Machine-learning estimates, not calculations

surrogate r2SCAN+rVV10 run on GaAs(110)/CaCrO₄(101) finished: work of separation = 0.61 J/m²
surrogate r2SCAN+rVV10 run on LaGa₂(0001)/Ba₄As₂O(001) (remark: this method failed a lab check: work of separation) finished: work of separation = 1.06 J/m²
surrogate r2SCAN+rVV10 run on P42/mnm MoO2(101) on I-42d CdSnAs2(101) (remark: this method failed a lab check: work of separation) finished: work of separation = 0.66 J/m²
surrogate r2SCAN+rVV10 run on R-3 ScCl3(0001) on P63mc GaN(0001)A finished: work of separation = 1.02 J/m²
surrogate r2SCAN+rVV10 run on Ni₂Si(101)/LuPd(110) finished: work of separation = 3.35 J/m²
surrogate r2SCAN+rVV10 run on P-62m Pt2Ge(10-10) on P41212 SiO2(001) (remark: this method failed a lab check: work of separation) finished: work of separation = 1.76 J/m²
surrogate r2SCAN+rVV10 run on Cmc21 WP2(010) on Fm-3m Pb(100) finished: work of separation = 0.96 J/m²
surrogate r2SCAN+rVV10 run on NbGe₂(0001)/TiSi(001) finished: work of separation = 2.83 J/m²